Values estimated by a neural network for real and hypothetical materials.

crystal, space group, system, theory, remark, result
BiCoO6Te, "P-31c, #163", -, ML-HSE, -, high-frequency dielectric constant 5.00
InAs/AlxGa1−xAs (x = 0.25) heterojunction grown on InP(001), -, -, ML-HSE06 with spin–orbit coupling, this method failed a lab check, electron barrier from InAs into Al0.25Ga0.75As 0.59 eV
cubic MgRh2O4 (100) on top of cubic InSb (110), -, -, ML-r2SCAN+rVV10 with HSE06 band edges, -, hole barrier from MgRh2O4 into InSb -1.19 eV
orthorhombic lanthanum disulfide, -, I substitutional on S, ML-HSE, further charges may be stable, ε(+/0) − Ev 1.32 eV
magnesium silicon nitride (1 0 0) surface, "Cmce, #64", -, ML-r²SCAN, -, ionization energy 4.39 eV
LaInO3 (100) with an Al (111) overlayer, -, -, ML-r2SCAN+rVV10 with HSE06 band edges, -, Schottky barrier Φn 0.87 eV
tetragonal TaO2 (110)/Si3Sn (210) [P-4m2] [diamond structure (310)] contact, -, -, ML-r2SCAN+rVV10 with HSE06 band edges, this method failed a lab check, Schottky barrier Φn 0.51 eV
AlDy4Ga12, "Im-3m, #229", "paired Ga-on-Al and Al-on-Ga antisites, charge: 0", ML-r²SCAN, -, total energy change on exchanging the positions of two nearby atoms 0.31 eV